Machine-learning estimates, not calculations

{"compound": "polar orthorhombic HfO2", "system": "Be at a site normally held by Hf immediately neighbouring one Be atom in place of a host Hf atom", "method": "estimated HSE06", "remark": "shallow levels aren't counted", "thermodynamic charge transition level (-2/-4) from the valence band [eV]": 2.15}
{"compound": "hexagonal La2O3", "system": "N interstitial immediately neighbouring substitutional Y on the La site", "method": "estimated HSE06", "remark": "shallow levels aren't counted", "position of the +1/-1 level above the VBM [eV]": 2.6}
{"compound": "rhombohedral LaAlO3", "system": "Sc on Al's site next to interstitial Cl", "method": "estimated HSE06", "remark": "shallow levels aren't counted", "+3/+2 charge-state transition energy above the VBM [eV]": 0.14}
{"compound": "HfZrO4", "space_group": "Pc", "system": "cadmium in place of one hafnium atom paired with a vacant hafnium site, an ordered alloy", "method": "surrogate HSE06", "remark": "shallow levels aren't counted", "0/-1 ionization level above the VBM [eV]": 1.26}
{"compound": "rutile GeO2", "system": "interstitial Cr atom paired with a single Si atom replacing O at nearest-neighbour distance", "method": "ML-predicted HSE06", "remark": "shallow levels aren't counted", "ε(+2/+1) referenced to the valence band edge [eV]": 2.2}
{"compound": "rutile TiO2", "space_group": "P42/mnm", "system": "Br on O's site next to interstitial H", "method": "estimated HSE06", "remark": "shallow levels aren't counted", "+4/+2 level, VBM-referenced [eV]": 0.43}
{"compound": "θ-Al2O3", "system": "W_Al substitution paired with an extra, interstitial H atom", "method": "estimated HSE06", "remark": "shallow levels aren't counted", "location of ε(+1/0) above the valence band edge [eV]": 3.74}
{"compound": "wurtzite AlN", "system": "niobium in place of one aluminum atom next to a hydrogen interstitial", "method": "ML-predicted HSE06", "remark": "shallow levels aren't counted", "+1/0 level, VBM-referenced [eV]": 3.76}